Estimates for ideal, clean interfaces

Rh(111)/TaN-ended Ta$_2$N(−12−11) by ML-r2SCAN+rVV10 (remark: this method has passed no lab check, and failed one on pairs that react) => work of separation 5.18 J/m^2
film of YMg(100) [Pm-3m] on BaNb$_4$O$_6$(001) [P4/mmm] by ML-r2SCAN+rVV10 => work of separation 2.33 J/m^2
film of CuAu(001) [P4/mmm] on Ca$_3$SnO(110) [Pm-3m] by ML-r2SCAN+rVV10 (remark: this method failed a lab check: work of separation) => work of separation 2.22 J/m^2
film of Mo$_2$C(010) [Pbcn] on SrSb$_2$O$_6$(10-11) [P-31m] by ML-r2SCAN+rVV10 (remark: this method failed a lab check: work of separation) => work of separation 2.86 J/m^2
Fe(110)/BaF$_2$(111) by ML-r2SCAN+rVV10 (remark: this method failed a lab check: a work of adhesion's change between two substrates) => work of separation 0.71 J/m^2
film of HoTl(100) [Pm-3m] on Hf$_5$Te$_4$(100) [I4/m] by ML-r2SCAN+rVV10 => work of separation 1.6 J/m^2
film of Cu$_3$Au(110) [Pm-3m] on Pd$_4$S(001) [P-42$_1$c] by ML-r2SCAN+rVV10 => work of separation 3.63 J/m^2
P63/mcm Zr5Si3(10-10) on P6/mmm HfB2(0001) by ML-r2SCAN+rVV10 => work of separation 5.03 J/m^2
film of PaAs$_2$(001) [P4/nmm] on NdCd(111) [Pm-3m] by ML-r2SCAN+rVV10 => work of separation 1.84 J/m^2
film of CuAl(001) [C2/m] on LaS(100) [Fm-3m] by ML-r2SCAN+rVV10 => work of separation 1.67 J/m^2
film of Sc$_5$Si$_3$(10-10) [P6$_3$/mcm] on P(010) [Cmce] by ML-r2SCAN+rVV10 (remark: this method failed a lab check: work of separation) => work of separation 2.1 J/m^2
film of Ti$_4$O$_5$(100) [I4/m] on NbP(101) [I4$_1$md] by ML-r2SCAN+rVV10 => work of separation 2.58 J/m^2
film of Er(0001) [P6$_3$/mmc] on Y$_2$BiO$_2$(103) [I4/mmm] by ML-r2SCAN+rVV10 => work of separation 2.06 J/m^2
film of RuO$_2$(101) [P4$_2$/mnm] on ScPt(110) [Pm-3m] by ML-r2SCAN+rVV10 => work of separation 3.53 J/m^2
film of Ni$_3$Se$_2$(01-12) [R32] on Mo$_3$Te$_4$(01-12) [R-3] by ML-r2SCAN+rVV10 => work of separation 1.11 J/m^2
film of V$_5$Si$_3$(101) [I4/mcm] on Zr$_3$Al$_3$C$_5$(0001) [P6$_3$/mmc] by ML-r2SCAN+rVV10 => work of separation 3.22 J/m^2
I4/mcm CoSn2(110) on Fm-3m Au(100) by ML-r2SCAN+rVV10 => work of separation 2.03 J/m^2
film of Ag(110) [Fm-3m] on Ta$_2$O$_5$(110) [C2/c] by ML-r2SCAN+rVV10 (remark: this method failed a lab check: work of separation) => work of separation 0.82 J/m^2
Cmce CoGe2(201) on Pmc21 AlInN2(100) [wurtzite (11-20)] by ML-r2SCAN+rVV10 (remark: this method failed a lab check: work of separation) => work of separation 1.77 J/m^2
film of MgCu$_2$(100) [Fd-3m] on La(110) [Fm-3m] by ML-r2SCAN+rVV10 => work of separation 2.53 J/m^2
film of K$_3$Bi(10-10) [P6$_3$/mmc] on BaF$_2$(110) [Fm-3m] by ML-r2SCAN+rVV10 => work of separation 0.29 J/m^2
Ir(111)/Hf-ended SrHfO$_3$(101) by ML-r2SCAN+rVV10 (remark: this method failed a lab check: a work of adhesion's change between two substrates) => work of separation 1.57 J/m^2
film of Ti$_3$O(10-11) [P-31c] on Ta$_2$C(0001) [P-3m1] by ML-r2SCAN+rVV10 => work of separation 4.3 J/m^2
film of TbMg(111) [Pm-3m] on ScSi(010) [Cmcm] by ML-r2SCAN+rVV10 => work of separation 1.84 J/m^2